Surrogate-model predictions for real and hypothetical materials:

crystal & symmetry & system & method & remark & ionization energy [eV] \\
\hline
CuRbF$_5$(101) surface & P4/mmm, No. 123 & - & ML-r2SCAN+rVV10 & - & 8.27 \\
Ba2RhO5 & Pnma & (013) surface & ML-r2SCAN & - & 4.79 \\
TlHoTe4 & P4/nbm & (001) surface & ML-r2SCAN+rVV10 & 4f levels left out & 3.46 \\
(NO2)B2F7 & C2 & (001) surface & ML-r2SCAN+rVV10 & - & 9.91 \\
CdBaOS(110) surface & I$\bar{4}$m2, No. 119 & - & ML-r2SCAN & - & 4.62 \\
Si$_2$Se$_3$(0001) surface & P$\bar{3}$1m, No. 162 & - & ML-r2SCAN+rVV10 & - & 5.95 \\
BaMg$_6$O$_{17}$P$_4$(11$\bar{2}$0) surface & R$\bar{3}$m, No. 166 & - & ML-r2SCAN & - & 5.48 \\
MgCu$_2$TeSe$_4$(011) surface & Pmn2$_1$, No. 31 & - & ML-r2SCAN+rVV10 & - & 5.05 \\
SnCa$_2$S$_4$(001) surface & Pbam, No. 55 & - & ML-r2SCAN & - & 5.85 \\
tin selenide (SnSe) & P2$_1$3, No. 198 & (201) surface & ML-r2SCAN & - & 4.97 \\
GaInAu$_2$Te$_4$(010) surface & I222, No. 23 & - & ML-r2SCAN & - & 5.56 \\
V$_4$Al$_6$Ca$_5$O$_{24}$(001) surface & I4$_1$22, No. 98 & - & ML-r2SCAN & - & 6.32 \\
Mg2HfZrN4 & R-3m & (01-18) surface & ML-PBEsol & - & 4.11 \\
NaSb$_3$Te$_2$(01$\bar{1}$2) surface & P$\bar{3}$m1, No. 164 & - & ML-r2SCAN & - & 4.44 \\
GaPSe(100) surface & P2$_1$/m, No. 11 & - & ML-r2SCAN+rVV10 & - & 5.26 \\
rubidium tetratitanate (Rb$_2$Ti$_4$O$_9$) & C2/m, No. 12 & (111) surface & ML-r2SCAN+rVV10 & - & 5.57 \\